Surrogate-model predictions

compound & symmetry & case & functional & result \\
\hline
HfZrO4 & Pc & W on Hf's site next to interstitial Fe, an ordered alloy & ML-HSE06 & fixed-charge binding energy for W_Hf(+1) + Fe_i(+1) → W_Hf–Fe_i(+2) 0.29 eV \\
4H-SiC & - & Ge substituting for C paired with a C_i interstitial & ML-predicted HSE06 & binding energy (attraction positive) for Ge_C(0) + C_i(-2) → Ge_C–C_i(-2) 0.08 eV \\
polar orthorhombic HfO2 & - & Cu_i-O_i pair & estimated HSE06 & energy gain upon Cu_i(+2) + O_i(0) → Cu_i–O_i(+2) 0.21 eV \\
alpha-Al2O3 & R-3c & Fe-on-Al substitution directly beside Si on the Al sublattice & ML-HSE06 & binding energy (positive if they attract) (Fe_Al(-1) + Si_Al(-1) → Fe_Al–Si_Al(-2)) 0.58 eV \\
β-Ga2O3 & C2/m & In on Ga's site next to interstitial Be & surrogate HSE06 & binding energy with pair and constituents neutral 0.19 eV \\
α-quartz SiO2 & - & K on Si's site next to interstitial H & estimated HSE06 & Fermi-level-dependent binding energy at the conduction band's bottom -1.05 eV \\